Properties predicted by machine learning for known or invented materials

Q: What does ML-r2SCAN and r2SCAN+rVV10 give for Y2TeS2 [Immm]?
A: The static dielectric constant is 13.4.

Q: What does ML-r2SCAN+D3 give for amorphous Si14Se86 (remark: a learned potential made the glass)?
A: The formation energy is -0.11 eV/atom.

Task: estimate the ML-r²SCAN result for a single Y ↔ Gd site swap in GdY7O12 [I212121] (charge: 0).
Answer: energy to exchange two nearby atoms -0.08 eV

Q: What does ML-r²SCAN give for Nd5InCo9Si6Ge2 [P63/mmc]?
A: The mean linear thermal expansion at 300 K is 10.5 ppm/K.

Task: estimate the ML-r2SCAN+rVV10 with HSE06 band edges result for cubic Ar(100) deposited on cubic Cu3NbSe4(100).
Answer: valence offset (film less substrate) -6.02 eV

Q: What does ML-r²SCAN give for a MgZn12C5N2(01-18) slab [R-3m]?
A: The surface energy is 0.95 J/m2.

Q: What does ML-HSE give for Nd5Zn4Mo6Se4N3 [Cm] (remark: 4f levels left out)?
A: The predicted band gap is 0.00 eV.

Task: estimate the ML-r2SCAN+rVV10 result for La4Ga3Al [Pmm2].
Answer: shear modulus 26.0 GPa

Q: What does ML-HSE give for a neutral sulfur monovacancy in Li2La3Cd6AgS12 [Cm] (S-rich)?
A: The formation energy is 2.38 eV.

Q: What does ML-HSE give for Rb4Zn2BiP [Amm2]?
A: The predicted band gap is 1.22 eV.

Q: What does ML-r²SCAN give for Y2Ta14P7PbC24 [Amm2]?
A: The bulk modulus is 229 GPa.

Task: estimate the ML-r2SCAN+rVV10 with HSE06 band edges result for Mo(110) on La-ended La2SiO5(010) (X1 oxyorthosilicate structure).
Answer: electron barrier 1.98 eV

Q: What does ML-r²SCAN give for amorphous Zr44Hf39La17 oxide (remark: a learned potential made the glass)?
A: The static dielectric constant is 22.3.

Q: What does ML-r²SCAN give for a Tl2Cd3SrO4(BO3)2(2 0 1) slab [Pbam]?
A: The ionization energy is 5.55 eV.

Task: estimate the ML-r²SCAN result for the (3 1 1) surface of iron(III) telluride (Fe2Te3) [Pbcn].
Answer: ionization energy 4.97 eV

Task: estimate the ML-HSE result for the (11-3) surface of Ag2InSbO6 [P2/m] (from the bulk band edges).
Answer: ionization energy 7.21 eV